| Crystal | Space group | System | Theory | Remark | Result |
|---|---|---|---|---|---|
| CaSiN2 | P21/c | - | ML-r2SCAN | - | hole mass 1.2 m_e |
| a-Lu₀.₉Hf₀.₁O₀.₉₄La₀.₄ on SiGe₃ | - | - | ML-r2SCAN with hybrid band edges | a learned potential made the glass; this method failed a lab check | electron barrier 1.8 eV |
| LiInGeO4 | I-4 | - | ML-r2SCAN | - | mean electron effective mass 0.4 electron masses |
| GaAs₁₋ₓSbₓ (x = 0.625)/AlₓGa₁₋ₓSb (x = 0.25) interface, (001) orientation, at the in-plane lattice constant of InAs₀.₈₁₂₅Sb₀.₁₈₇₅ | - | - | ML-HSE06 with spin–orbit coupling | this method failed a lab check | hole barrier from the first layer into the second 0.1 eV |
| GaAl6Sb7 | R3 | - | ML-r2SCAN and r2SCAN+rVV10 | - | static dielectric constant 12 |
| MgAs2 | P4/nmm | - | ML-r2SCAN+rVV10 | - | predicted band gap 0.0 eV |
| interface between Pt₃Sn and Si(111) | - | - | ML-r2SCAN with HSE06 band edges | this method failed a lab check | electron barrier 0.7 eV |
| KTaO3/SrHfO3 on NdScO3(001) | - | - | an ML model of a dielectric-dependent hybrid with spin–orbit coupling | this method failed a lab check | hole barrier from the first layer into the second 0.3 eV |
| Pmmn TaNi3(010) on Pm-3m Pd3Sn(111) | - | - | ML-r2SCAN+rVV10 | this method failed a lab check | work of separation 3.8 J/m² |
| Cu₃AsTe₄ | #121 | - | ML-r2SCAN | - | predicted band gap 0.0 eV |
| (101̄1) Zn₃B₇O₁₃F boracite surface | - | from the bulk band edges | ML-HSE06 | - | ionization potential 8.9 eV |
| Nd₃Bi₅Sc₇IrSe₂₄ | #1 | - | ML-HSE06 | 4f levels left out | predicted band gap 1.7 eV |
| InP/In₀.₄₃₇₅Ga₀.₅₆₂₅As₀.₃₁₂₅Sb₀.₆₈₇₅ interface, (001) orientation, at the in-plane lattice constant of GaAs | - | - | ML-HSE06 with spin–orbit coupling | this method failed a lab check | electron barrier from the first layer into the second 0.0 eV |
| InₓAl₁₋ₓAs (x = 0.625)/In₀.₃₁₂₅Al₀.₁₈₇₅Ga₀.₅As₀.₅Sb₀.₅ interface, (001) orientation, at the in-plane lattice constant of InAs | - | - | ML-HSE06 with spin–orbit coupling | this method failed a lab check | electron barrier from the first layer into the second 0.1 eV |
| KNa₂SbSe₄ | #14 | - | ML-r2SCAN+rVV10 | - | predicted band gap 1.7 eV |
| P63/mcm Ti5Si3(10-10) on R-3c Al2O3(0001) | - | - | ML-r2SCAN+rVV10 with HSE06 band edges | this method failed a lab check | electron barrier 3.1 eV |
| GaAs₁₋ₓSbₓ (x = 0.625)/InₓGa₁₋ₓSb (x = 0.1875) interface, (001) orientation, at the in-plane lattice constant of InP | - | - | ML-HSE06 with spin–orbit coupling | this method failed a lab check | electron barrier from the first layer into the second 0.2 eV |
| (103) Ba₃SrO₃ surface | #129 | - | ML-r2SCAN | - | surface energy 0.4 J/m² |
| (0001) NaLi₂Si₃S₃ surface | #160 | from the bulk band edges | ML-HSE06 | - | ionization potential 3.0 eV |
| MgIn₄Te₃ | #140 | - | ML-HSE06 | - | predicted band gap 0.0 eV |
| Mg₃Mn₈Zn | #156 | - | ML-r2SCAN | - | plasma frequency 1.7 eV |
| C4H22Cl3NdO10 | P-1 | - | ML-r2SCAN+rVV10 | - | hole mass 12 m_e |
| Ba₃B₁₄ | #123 | - | ML-r2SCAN | - | mean linear thermal expansion at 300 K 7 ppm/K |
| Sb(011̄2)/1L-PdSe₂ junction | - | - | ML-r2SCAN+rVV10 with HSE06 band edges | this method failed a lab check | electron barrier 0.7 eV |